{"formula": "W(110) on a BaF2(110) substrate", "xc": "ML-r2SCAN+rVV10 with HSE06 band edges", "electron Schottky barrier [eV]": 2.9}
{"formula": "RuAl(110) on a GaPO4(01−12) substrate", "xc": "ML-r2SCAN+rVV10 with HSE06 band edges", "electron Schottky barrier [eV]": 2.4}